{"compound": "Pmn21 copper zinc silicon sulfide (110) on top of R3m germanium telluride (11-20)", "method": "ML-r²SCAN+rVV10", "remark": "this method failed a lab check", "work of separation [J/m2]": 0.38}
{"compound": "P63/mmc ruthenium(0001) on top of R-3m KSmS2(10-14)", "method": "ML-r²SCAN+rVV10", "remark": "this method failed a lab check", "work of separation [J/m2]": 1.44}
{"compound": "P6/mmm ScB2(11-20) on I4/mcm Cr5B3(112)", "method": "ML-r²SCAN+rVV10", "remark": "this method failed a lab check", "work of separation [J/m2]": 5.25}
{"compound": "Fm-3m rhodium(111) on top of Fm-3m barium telluride (100)", "method": "ML-r²SCAN+rVV10", "remark": "this method failed a lab check", "work of separation [J/m2]": 1.55}
{"compound": "C2/c neodymium metaborate (10-1) on top of Pnma lanthanum yttrium oxide (100)", "method": "ML-r²SCAN+rVV10", "remark": "this method failed a lab check", "work of separation [J/m2]": 1.25}
{"compound": "Pm-3m strontium titanate (100) on top of I4/mmm strontium orthotitanate (001), fit 2", "method": "ML-r²SCAN+rVV10", "remark": "this method failed a lab check", "work of separation [J/m2]": 2.64}
{"compound": "Imma magnesium heptaboride (001) on top of Pn-3m cuprous oxide (111)", "method": "ML-r²SCAN+rVV10", "remark": "this method failed a lab check", "work of separation [J/m2]": 2.79}
{"compound": "Pnnm iron diselenide (010) on top of C2/c strontium metasilicate (100), fit 4", "method": "ML-r²SCAN+rVV10", "remark": "this method failed a lab check", "work of separation [J/m2]": 0.52}
{"compound": "P-421m barium tritelluride (101) on top of I-42d copper aluminum diselenide (101)", "method": "ML-r²SCAN+rVV10", "remark": "this method failed a lab check", "work of separation [J/m2]": 0.55}
{"compound": "Fm-3m potassium chloride (100) on top of Cmc21 strontium bismuth tantalate (100)", "method": "ML-r²SCAN+rVV10", "remark": "this method failed a lab check", "work of separation [J/m2]": 0.55}
{"compound": "Pm-3n Mo3Ga(111) on top of P-3m1 zirconium diselenide (0001)", "method": "ML-r²SCAN+rVV10", "remark": "this method failed a lab check", "work of separation [J/m2]": 1.83}
{"compound": "Pm-3m YZn(110) on top of Pm-3m potassium magnesium fluoride (100)", "method": "ML-r²SCAN+rVV10", "remark": "this method failed a lab check", "work of separation [J/m2]": 0.78}
{"compound": "Im-3m tantalum(110) on top of I-42d silver aluminum selenide (110)", "method": "ML-r²SCAN+rVV10", "remark": "this method failed a lab check", "work of separation [J/m2]": 2.38}
{"compound": "I41/amd TiO2(101) on Fmmm Cs2P3(001)", "method": "ML-r²SCAN+rVV10", "remark": "this method failed a lab check", "work of separation [J/m2]": 0.43}
{"compound": "P63/mmc Ta4AlC3(0001) on top of Pn-3m cuprous oxide (111)", "method": "ML-r²SCAN+rVV10", "remark": "this method failed a lab check", "work of separation [J/m2]": 4.02}
{"compound": "Pnma LaYO3(100) on P-3m1 HfSe2(0001)", "method": "ML-r²SCAN+rVV10", "remark": "this method failed a lab check", "work of separation [J/m2]": 0.40}
{"compound": "Pnnm copper diselenide (001) on top of I-4 zinc aluminum selenide (100)", "method": "ML-r²SCAN+rVV10", "remark": "this method failed a lab check", "work of separation [J/m2]": 0.33}
{"compound": "Fm-3m gold(111) on top of F-43m gallium antimonide (111)A, fit 2", "method": "ML-r²SCAN+rVV10", "remark": "this method failed a lab check", "work of separation [J/m2]": 1.53}
{"compound": "Fm-3m nickel(II) sulfide (100) on top of Immm RbO(001)", "method": "ML-r²SCAN+rVV10", "remark": "this method failed a lab check", "work of separation [J/m2]": 0.50}
{"compound": "P42/nmc hafnium oxide (001) on top of P21/c lanthanum vanadate (010)", "method": "ML-r²SCAN+rVV10", "remark": "this method failed a lab check", "work of separation [J/m2]": 1.39}
{"compound": "C2/m niobium diarsenide (001) on top of P-6m2 tantalum nitride (10-10)", "method": "ML-r²SCAN+rVV10", "remark": "this method failed a lab check", "work of separation [J/m2]": 2.49}
{"compound": "P-62m Pd2Ge(10-10) on top of P3221 silica(10-10)", "method": "ML-r²SCAN+rVV10", "remark": "this method failed a lab check", "work of separation [J/m2]": 2.10}
{"compound": "I-4 trinickel phosphide (110) on top of R-3 La4Ti3O12(10-14)", "method": "ML-r²SCAN+rVV10", "remark": "this method failed a lab check", "work of separation [J/m2]": 1.25}
{"compound": "P-3m1 HfSe2(0001) on F-43m ZnS(110)", "method": "ML-r²SCAN+rVV10", "remark": "this method failed a lab check", "work of separation [J/m2]": 0.25}